Rough figures, taken from calculations and perturbed at random.

The approximate r2SCAN+rVV10 with HSE06 band edges functional places the conduction band lineup (InSe measured from Li3P) for P-6m2 indium monoselenide (0001) on P6_3/mmc lithium phosphide (0001) at about -1.1 eV.
Q: What is the approximate HSE (+/0) CTL above the VBM for substitutional scandium on the hafnium site next to a hydrogen interstitial (Sc_Hf–H_i) in monoclinic hafnium oxide (P2_1/c)? A: about 0.63 eV.
What does approximate r²SCAN give for the E(Ga site, 1st atomic layer of GaN) − E(main interface site) of Mg in place of Ga or In at the interface of In0.25Ga0.75N on GaN(0001) (2.85×10¹⁴ per cm²)? 0.01 eV.
The table lists the approximate r2SCAN+rVV10 with HSE06 band edges conduction band lineup (MgF2 measured from Ca2SnO4) for P4_2/mnm magnesium fluoride (101) on Pbam calcium orthostannate (010) as about 1.39 eV.
Approximate r2SCAN (VASP, on a learned potential's structure, coarse mesh) | the Cu Σ27(115) GB with S segregated to both interstitial position 1 and the large-volume substitutional site in the 2× supercell | per-defect segregation energy | -0.72 eV
The short answer is that the approximate r2SCAN+rVV10 separation work for a film of Fm-3m nickel(100) on Fm-3m dirhodium phosphide (100) is 5.20 J/m².
Within approximate r²SCAN, the impurity energy at the interface relative to the Si interior for Si0.75Ge0.25 on (110) Si with Pb substitution for either Ge or Si at the interface (2D concentration of 1.19×10¹⁴ atoms per cm²) (remark: the alloy is an ordered stand-in) comes to about -0.02 eV.
The approximate r2SCAN+rVV10 with HSE06 band edges data give the Schottky barrier to the conduction band for the I4/mcm dicobalt boride (211)/P6_3/mmc tungsten disulfide (0001) interface (remark: this method failed a lab check: a barrier's change between two metals on one substrate) as about 0.97 eV.
